Estimates, from a fitted model

Columns: ML-estimated κ_L [W m⁻¹ K⁻¹]; ML-estimated volume per atom [Å³]; ML-estimated Young's modulus [gigapascals]
InSnS3 = 1.55 23.2 44.9
Al4Sn3B2H6O18 = 6.3 9.15 171
Ce3Ni6In5 = 3.33 19.18 92
AsNiSb = 6.9 18.24 133
Sr0.752Ca0.188Fe4Sb12.08 = 1.58 22.7 120
CaGe2As2 = 3.87 22.5 89
Pd0.995Rh0.005Sb2 = 3.91 22.4 103
Sr3SbAs = 1.20 34.5 57
SmLiIn4Se8 = 1.31 26.2 48.0
MgIr(CoSb)2 = 2.72 16.86 159
CoB0.97Ge0.03 = 18.5 7.99 373
Ga0.2In1.8Te = 0.72 29.6 42.5
Cd2S2Yb = 2.30 23.2 70
NiCu2GeTe4 = 3.69 24.9 57
Im-3 Sb2OsS = 4.74 21.4 119
Sc0.67Lu0.33AuSn = 6.4 22.5 122
Eu0.24Ca0.72Fe4Sb11.94 = 1.45 22.6 121
Sr2EuSb2 = 1.57 36.8 54
Sr3BSb3 = 1.26 32.3 46.0
P2_1/c LiP2 = 3.26 18.06 64
TiSeO = 3.83 17.16 77
Ca0.98Rh4Sb11.98Sn0.1 = 1.91 23.8 118
Tb6Co2Ga = 2.32 24.5 66
Ni0.45Ag0.5InTe1.92S0.08 = 0.95 29.7 40.1